Neither calculated nor measured, every value below is a machine-learned model's estimate of what the named method would find. Some random noise has been added.

The short answer is that the surrogate HSE06 pair binding strength (energy by which the neutral pair lies below its separate neutral constituents) for the W-on-Zr substitution next to Be on the Zr sublattice in ZrO2 (P21/c) is about 2.0 eV.
Result for the Al adatom immediately neighbouring the As_S substitutional defect in monolayer WS2, surrogate HSE06 level, pair stabilization energy (energy saved by combining two neutral defects into a neutral complex): about 2.4 eV.
In surrogate HSE06, the neutral-pair binding energy associated with the 1NN complex of a single Ti adatom with Cr occupying one Mo site in monolayer MoSe2 is 2.7 eV.
When one Pt atom in place of a host La atom with a single Zn interstitial as its nearest neighbour in hexagonal La2O3 is treated with surrogate HSE06, the pair binding energy (neutral charge states, negative if unbound) is 3.1 eV.
With the surrogate HSE06 functional, the neutral binding energy (referenced to the two isolated neutral defects, positive if pairing is favoured) for substitutional Au on the Ca site and As on the Ca sublattice in adjacent positions in the CaF2 (Fm-3m) lattice works out to 6.1 eV.
Going by surrogate HSE06, the neutral-state binding energy for substitutional Mo on the Hf site paired with an extra Co atom between lattice sites at nearest-neighbour distance in polar orthorhombic HfO2 should be 4.98 eV.
In surrogate HSE06, the complex binding energy (sum of the two neutral formation energies minus that of the neutral pair) associated with InP with Na at an interstitial site sitting right next to substitutional Sc on the In site is about 0.4 eV.
Within the surrogate HSE06 approximation, the defect-pair binding energy for the nearest-neighbour configuration of an interstitial Pt atom and one Mo atom in an interstitial position in AlN (P63mc) (remark: all defects neutral) takes the value 2.9 eV.
Estimated binding energy (energy released when two neutral defects form a neutral pair) for the first-neighbour pair formed by C at a site normally held by In and one Se atom in place of a host O atom in In2O3 (Ia-3) (surrogate HSE06): about 1.2 eV.
The entry for a pair of adjacent defects in InGaAs2 comprising a single Se atom replacing As and a single B atom replacing Ga records the surrogate HSE06 binding energy (drop in energy from two distant neutral defects to one neutral pair) as 0.5 eV.
Checked the surrogate HSE06 pair binding energy (neutral charge states, negative if unbound) for an extra O atom between lattice sites with Ta at an interstitial site as its nearest neighbour in wurtzite GaN and got 4.62 eV.
Estimated neutral-pair binding energy for one Ca atom in place of a host Ti atom and an extra Li atom between lattice sites side by side in anatase TiO2 (surrogate HSE06): 3.32 eV.
For the Bi-on-Se substitution next to an adsorbed Nb atom in monolayer WSe2 (remark: all defects neutral), surrogate HSE06 gives the pairwise binding energy as about 1.25 eV.
Modelling one Ti atom in place of a host Si atom and H at a site normally held by C side by side in 3C-SiC with surrogate HSE06, one finds that the pairing energy (isolated neutral defects minus neutral pair, positive if bound) is 1.6 eV.
For the pair dissociation energy (energy needed to split the neutral pair into isolated neutral defects) of a defect pair in In0.5Ga0.5As, with In and Ga in alternate (001) planes (the real alloy is mostly random) with substitutional Ge on the In site next to one Ti atom in place of a host In atom, surrogate HSE06 yields about 0.5 eV.
